amorphous Al58La42 oxide | ML-r²SCAN with HSE06's shift (remark: a learned potential made the glass; this method failed a lab check) | predicted band gap energy by the Tauc method: 5.8 eV
non-crystalline Ge8In31Se61 | ML-r²SCAN with HSE06's shift (remark: a learned potential made the glass; this method failed a lab check) | predicted band gap energy by the Tauc method: 1.4 eV
non-crystalline Al11P63Ti26 | ML-r²SCAN with HSE06's shift (remark: a learned potential made the glass; this method failed a lab check) | predicted band gap energy by the Tauc method: 2.2 eV
non-crystalline Al0.46Ge0.27Ba0.2Si0.07O1.57 | ML-r²SCAN with HSE06's shift (remark: a learned potential made the glass; this method failed a lab check) | predicted band gap energy by the Tauc method: 5.1 eV
non-crystalline Ge0.64Ti0.36O2 | ML-r²SCAN with HSE06's shift (remark: a learned potential made the glass; this method failed a lab check) | predicted band gap energy by the Tauc method: 4.7 eV
amorphous Si72Ca20Fe8 oxynitride with 71% N | ML-r²SCAN with HSE06's shift (remark: a learned potential made the glass; this method failed a lab check) | predicted band gap energy by the Tauc method: 4.0 eV
non-crystalline Hf0.71Zn0.25Al0.04O1.73 | ML-r²SCAN with HSE06's shift (remark: a learned potential made the glass; this method failed a lab check) | predicted band gap energy by the Tauc method: 5.1 eV
non-crystalline Nb0.47Ti0.22La0.19Si0.12O2.14 | ML-r²SCAN with HSE06's shift (remark: a learned potential made the glass; this method failed a lab check) | predicted band gap energy by the Tauc method: 4.3 eV
non-crystalline Te0.6Ge0.2Se0.2 | ML-r²SCAN with HSE06's shift (remark: a learned potential made the glass; this method failed a lab check) | predicted band gap energy by the Tauc method: 0.8 eV
a-As10Cu73Ge12In5 | ML-r²SCAN with HSE06's shift (remark: a learned potential made the glass; this method failed a lab check) | predicted band gap energy by the Tauc method: 2.2 eV
non-crystalline Ge29Se18Te53 | ML-r²SCAN with HSE06's shift (remark: a learned potential made the glass; this method failed a lab check) | predicted band gap energy by the Tauc method: 0.7 eV
non-crystalline Si0.49B0.48Al0.03O1.745 | ML-r²SCAN with HSE06's shift (remark: a learned potential made the glass; this method failed a lab check) | predicted band gap energy by the Tauc method: 8.1 eV